Estimated by a model fitted to DFT

ErSb(100) [Fm-3m] on Ru2B3(10-10) [P63/mmc]; ML-r2SCAN+rVV10; work of separation 2.3 J/m²
P63/mmc PdTe(10-10) on Fm-3m ScS(100); ML-r2SCAN+rVV10; work of separation 0.9 J/m²
Hf2Ge(112) [I4/mcm] on GaF3(01-12) [R-3c]; ML-r2SCAN+rVV10 (remark: this method failed a lab check: work of separation); work of separation 2 J/m²
P63/mmc Nb2GaC(0001) on C2/c SnNb2O6(100); ML-r2SCAN+rVV10 (remark: this method failed a lab check: work of separation); work of separation 1.6 J/m²
Ag(111) on Ti-ended Ti3AlC2(0001) (312 MAX structure); ML-r2SCAN+rVV10 (remark: this method has passed no lab check, and failed one on pairs that react); work of separation 3.3 J/m²
Nb2B3(010) [Cmcm] on LaZn(110) [Pm-3m]; ML-r2SCAN+rVV10; work of separation 3.1 J/m²
Zn(0001) on VSi2(0001) (C40 structure); ML-r2SCAN+rVV10 (remark: this method has passed no lab check, and failed one on pairs that react); work of separation 1.9 J/m²
HoS(100) [Fm-3m] on MoO3(100) [Pnma]; ML-r2SCAN+rVV10 (remark: this method failed a lab check: work of separation); work of separation 1.8 J/m²
I41/amd WB(112) on I-4 Ni3P(110); ML-r2SCAN+rVV10; work of separation 3.4 J/m²
WC(11-20) [P-6m2] on DyCl3(021) [Cmcm]; ML-r2SCAN+rVV10 (remark: this method failed a lab check: work of separation); work of separation 0.9 J/m²
Nb(110) [Im-3m] on K2PdCl4(100) [P4/mmm]; ML-r2SCAN+rVV10 (remark: this method failed a lab check: work of separation); work of separation 1.9 J/m²
P-43m Cu3TaS4(100) on I41/a SrWO4(001); ML-r2SCAN+rVV10; work of separation 0.8 J/m²
Pt2Ge(10-10) [P-62m] on PbSe(100) [Fm-3m]; ML-r2SCAN+rVV10 (remark: this method failed a lab check: work of separation); work of separation 1.2 J/m²
Cu(100) [Fm-3m] on Zr(10-10) [P63/mmc]; ML-r2SCAN+rVV10; work of separation 3.6 J/m²
NbIr3(111) [Pm-3m] on MnPt(101) [P4/mmm]; ML-r2SCAN+rVV10; work of separation 4.8 J/m²
P4/nmm HfSiS(001) on Pnma Ca2Ge(001); ML-r2SCAN+rVV10 (remark: this method failed a lab check: work of separation); work of separation 0.8 J/m²
Mg(10-10) [P63/mmc] on Be(0001) [P63/mmc]; ML-r2SCAN+rVV10; work of separation 1.8 J/m²
ZrH2(101) [I4/mmm] on Bi(0001) [R-3m]; ML-r2SCAN+rVV10; work of separation 0.8 J/m²
YCo5(11-21) [P6/mmm] on CaCl2(010) [Pnnm]; ML-r2SCAN+rVV10 (remark: this method failed a lab check: work of separation); work of separation 0.9 J/m²
Ti2O(0001) [P-3m1] on FeNi3(111) [Pm-3m]; ML-r2SCAN+rVV10; work of separation 5.6 J/m²
ZrC(100) [Fm-3m] on TaSb2(20-1) [C2/m]; ML-r2SCAN+rVV10; work of separation 1.1 J/m²
DyH2(111) [Fm-3m] on SrCaGe(101) [Pnma]; ML-r2SCAN+rVV10 (remark: this method failed a lab check: work of separation); work of separation 1 J/m²
Bi(0001) [R-3m] on W(100) [Im-3m]; ML-r2SCAN+rVV10; work of separation 2.2 J/m²
MgB2(10-11) [P6/mmm] on CaO2H2(0001) [P-3m1]; ML-r2SCAN+rVV10 (remark: this method failed a lab check: work of separation); work of separation 0.5 J/m²
Fd-3m C(110) on P212121 ZnO2H2(001); ML-r2SCAN+rVV10; work of separation 1.9 J/m²
SmRh(110) [Pm-3m] on Hf3Ge2(100) [P4/mbm]; ML-r2SCAN+rVV10; work of separation 3.1 J/m²
SrTl(110) [Pm-3m] on MoSi2(110) [I4/mmm]; ML-r2SCAN+rVV10; work of separation 1.9 J/m²
Hf2Ge(101) [I4/mcm] on SrCO3(101) [Pnma]; ML-r2SCAN+rVV10 (remark: this method failed a lab check: work of separation); work of separation 1 J/m²
PdAs2(100) [Pa-3] on Fe3O4(100) [Fd-3m]; ML-r2SCAN+rVV10; work of separation 1.6 J/m²
InI(001) [Cmcm] on SrCaGe(101) [Pnma]; ML-r2SCAN+rVV10; work of separation 1.1 J/m²
Co2FeSi(110) [Fm-3m] on ScAuSn(110) [F-43m]; ML-r2SCAN+rVV10 (remark: this method failed a lab check: work of separation); work of separation 2.9 J/m²
PdCoO2(0001) [R-3m] on Li2Se(110) [Fm-3m]; ML-r2SCAN+rVV10 (remark: this method failed a lab check: work of separation); work of separation 1.9 J/m²